Machine-learning estimates, not calculations

ML-estimated HSE06 predicts that N occupying one O site as a nearest neighbour of substitutional N on the O site in monoclinic HfO2 (P21/c) has a pair binding energy (N_O(+2) + N_O(+4) → N_O–N_O(+6)) of 1.37 eV. ML-estimated HSE06 gives a nearest-neighbor pair of a Li interstitial and S in place of one Si atom in 4H-SiC a complex binding energy, S_Si(+1) + Li_i(+1) → S_Si–Li_i(+2) of -0.04 eV. ML-HSE06 gives an interstitial H atom and Be occupying one Ga site on neighbouring sites in hexagonal GaN a binding energy (positive if they attract) (between neutral defects) of 4.43 eV.